# A fitted model's guesses for real and hypothetical materials (not simulated directly)

According to ML-DFT (r2SCAN), a dilute Pt solute in Re (P63/mmc) has a ΔH_sol (elemental solute reference) of -0.4 eV.
At the ML-DFT (r2SCAN) level, K2Ba5Nb8O26 (Cm) shows a heat of formation of -3.1 eV per atom.
According to ML-DFT (r2SCAN), Cs₈BaTi₂O₉ (P-1, #2) (300 K) has an isotopically pure lattice thermal conductivity of 0.5 W/(m·K).
At the ML-r2SCAN+rVV10 level, CuMgInTe₃ (Cm, #8) shows a me* of 0.13 m₀.
At the ML-HSE06 + spin-orbit coupling level, the Si₀.₀₃₁₂₅Ge₀.₈₇₅Sn₀.₀₉₃₇₅/Si interface on a (001) Si₀.₇₂Ge₀.₂₈ substrate (remark: this method failed a lab check) shows a valence-band offset (Si₀.₀₃₁₂₅Ge₀.₈₇₅Sn₀.₀₉₃₇₅ minus Si) of 1.1 eV.
At the ML-DFT (r2SCAN) level, amorphous Zn48Sn39Ga13 oxide (remark: a learned potential made the glass) shows a static relative permittivity εr of 14.
According to ML-DFT (r2SCAN), La in dilute solid solution in face-centered cubic Pd has a ΔH_sol (elemental solute reference) of -2.6 eV.
According to ML-r2SCAN and r2SCAN+rVV10, NdSCl (P4/nmm, #129) has a static dielectric constant ε0 of 14.
According to ML-DFT (r2SCAN), the (112) Ta₇Mo₅ surface (P4/mmm, #123) has a work function Φ of 4.3 eV.
At the ML-HSE06 + spin-orbit coupling level, the Hg₀.₃₇₅Zn₀.₆₂₅S₀.₆₂₅Se₀.₃₇₅/In₀.₁₂₅Al₀.₂₅Ga₀.₆₂₅As interface on a (110) GaAs₀.₃₄P₀.₆₆ substrate (remark: this method failed a lab check) shows a conduction-band offset (In₀.₁₂₅Al₀.₂₅Ga₀.₆₂₅As minus Hg₀.₃₇₅Zn₀.₆₂₅S₀.₆₂₅Se₀.₃₇₅) of 0.6 eV.
At the ML-r2SCAN+rVV10 level, amorphous Se₇₈Te₁₂Zr₁₀ (remark: a learned potential made the glass) shows a ρ of 4.6 g/cm^3.
At the ML-DFT (r2SCAN) level, the (01-12) Ce₉CrP₆N₆ surface (P-3m1, #164) shows a surface energy of 0.9 J/m2.
According to ML-r2SCAN+rVV10, I4/mcm Ta2Ni(211) on I4/mcm Ta2Ni(110) (remark: this method failed a lab check) has an interfacial work of separation of 5.9 J/m2.
According to ML-r2SCAN+rVV10, single-layer HfS₂ contacted by Ta (111) has an unrelaxed work of separation W_sep of 2.4 J/m2.
According to ML-DFT (r2SCAN), ScAlTlP₃ (P-1, #2) has an average linear thermal expansion coefficient at 300 K of 8 ×10⁻⁶ K⁻¹.
At the ML-DFT (r2SCAN) level, Pu₂AlSi₂ (Immm, #71) shows a G-modulus of 56 GPa.
At the ML-HSE06 + spin-orbit coupling level, the InAlP (In fraction 0.0625)/InGaP (In fraction 0.375) interface on a (001) GaAs substrate (remark: this method failed a lab check) shows a conduction-band offset (In₀.₃₇₅Ga₀.₆₂₅P minus In₀.₀₆₂₅Al₀.₉₃₇₅P) of 0.5 eV.
According to ML-hybrid DFT (HSE06), Co₈RuFe₂ (C2/m, #12) has a predicted energy band gap of 0.0 eV.
At the ML-RPBE level, the (001) ThAlFeGa₂ surface (P4/nmm, #129) shows a DFT-RPBE adsorption energy E_ads of C of 2.2 eV.
At the ML-DFT (r2SCAN) level, amorphous As₄₁S₃₉Se₂₀ (remark: a learned potential made the glass) shows a static relative permittivity εr of 10.
At the ML-DFT (r2SCAN) level, AlB2P3 (Pbam) shows a directionally averaged lattice thermal conductivity κl at 300 K for a monoisotopic composition (Peierls–Boltzmann equation, r2SCAN) of 75 W/(m·K).
According to ML-r2SCANh, LiYGe₂O₆ (C2/c, #15) (remark: without LO-TO splitting) has a maximum zone-center phonon frequency (no LO-TO splitting) of 897 cm^-1.
At the ML-r2SCAN+rVV10 level, amorphous Zn43Sn29Sb23Ta5 oxide (remark: a learned potential made the glass) shows a ρ of 6.3 g/cm^3.
According to ML-DFT (r2SCAN), AlSnO₃ (P-31m, #162) has an electronic contribution to the dielectric constant of 3.6.